At the ML-r2SCAN with HSE06 band edges level, RhSn2 on 4H-SiC(000-1) (remark: this method failed a lab check) shows an n-type SBH of 1.4 eV.
According to ML-DFT-r2SCAN, a (100) slab of PdRu3Zn2 in C2, no. 5 has a surface energy γ of 1.8 J m-2.
According to ML-DFT-r2SCAN, a neutral Ru vacancy in V5WRu4 in P4/mmm (Ru-rich) has a defect formation energy of 2.1 eV.
According to ML-DFT-r2SCAN, TlBiP2Se6 in P2_1, no. 4 has a modulus of rigidity (G) of 9 GPa.
According to ML-DFT-r2SCAN, CaTm2Ru2 in P3, no. 143 has an incompressibility of 72 GPa.
According to ML-r2SCAN+U, Nd2MgNiO6 in P2_1/c, no. 14 has a modulus of rigidity (G) of 89 GPa.
At the ML-r2SCAN with HSE06 band edges level, V_H in H2CdGeSe2S2 in Fmm2, no. 42 (in the growth limit that most favours this defect) (remark: further charges may be stable) shows a formation energy with the Fermi level at midgap of 1.0 eV.
At the ML-r2SCAN+rVV10 level, the Ag (100)/monolayer PtS2 contact shows an unrelaxed W_sep of 0.9 J m-2.
According to ML-DFT-r2SCAN, Sr9Ta4Nb2Cu3O27 in C2/c, no. 15 has a formation energy from the elements of -3.0 eV/atom.
At the ML-DFT-r2SCAN level, the Cd_Pb–Pb_Cd double antisite in Pb2CdUO6 in C2/c, no. 15 (charge: 0) shows a total energy change on exchanging the positions of two nearby atoms of 0.8 eV.
At the ML-r2SCAN+rVV10 with HSE06 band edges level, the Ir (100)/monolayer WS2 contact (remark: this method failed a lab check) shows an n-type SBH of 0.9 eV.
According to an ML model of a dielectric-dependent hybrid with spin–orbit coupling, NaTaO3/LaAl0.25Sc0.75O3, coherently strained to (001)-oriented SrTiO3 (remark: this method failed a lab check) has a conduction band lineup (LaAl0.25Sc0.75O3 measured from NaTaO3) of 2.2 eV.
According to ML-DFT-PBEsol, La12Co3CuNi9 in P4/mmm, no. 123 has an incompressibility of 68 GPa.
According to ML-DFT-r2SCAN, YFeZn in C2/m, no. 12 has a modulus of rigidity (G) of 33 GPa.
At the ML-r2SCAN+rVV10 level, Mg(0001) on Li2CO3(001) (zabuyelite structure) (remark: this method failed a lab check) shows an ideal work of separation of 0.2 J m-2.
At the ML-DFT-r2SCAN level, a (111) slab of IrPbIn3 in Pm-3m, no. 221 shows an electron work function of 4.1 eV.
According to ML-r2SCAN+rVV10 with HSE06 band edges, Ta(110) on BeAl2O4(101) (olivine structure) has an n-type SBH of 4.0 eV.
At the ML-DFT-r2SCAN level, Ni12CuSb3 in P4/mmm shows an unscreened plasma frequency of 2.2 eV.
At the ML-DFT-r2SCAN level, TiPd5Al4 in P4/mmm shows a modulus of rigidity (G) of 56 GPa.
At the ML-r2SCAN with HSE06 band edges level, the LaC2/AlGaN2 (0001) contact (remark: this method failed a lab check) shows an n-type SBH of 0.8 eV.
At the ML-RPBE level, a (111) slab of NiLa2 in Fm-3m, no. 225 shows a H adsorption energy (RPBE) of -0.6 eV.
At the ML-DD-RSH-CAM level, V_P in ordered Ga0.75Al0.25P in P-1, no. 2 (remark: further charges may be stable) shows an acceptor ionization energy (-/0) of 1.4 eV.
At the ML-r2SCAN+rVV10 level, a (001) slab of CuCrHfS4 in P2_1/m, no. 11 shows an E_vac − E_VBM of 5.4 eV.
At the ML-DFT-r2SCAN level, La16MgNi2Rh17 in P-4 shows a formation energy from the elements of -0.7 eV/atom.
At the ML-DFT-PBEsol level, a (013) slab of Ba7Ga2Cu7Ag7Ge15 in Pm, no. 6 shows an electron work function of 3.6 eV.
According to ML-PBE0, Sm2O3 in P63/mcm has a clamped-ion dielectric permittivity ε(∞) of 3.8.
According to ML-DFT-r2SCAN, Hf in the Cu matrix (T = 500 K) has a Gibbs energy of GB segregation of -0.9 eV.
According to ML-r2SCAN+rVV10, the KMnF3 (100)/BaCaZr2S6 (110) (I4mm) [perovskite (100)] interface (remark: this method failed a lab check) has an ideal work of separation of 1.2 J m-2.
At the ML-DFT-r2SCAN level, La2Zn5Pd3 in C2/c, no. 15 shows an incompressibility of 90 GPa.
According to ML-DFT-r2SCAN, La2Ge3PdRh in R32, no. 155 has a ρ(300 K) of 68 μΩ·cm.
At the ML-DFT-r2SCAN level, Fe2Mo(CN)8 in I4/mcm, no. 140 shows an ε(0) of 5.0.
At the ML model of a learned potential level, amorphous Ge22Sb17Si11Se24Te26 shows a density of 4.8 g/cm^3.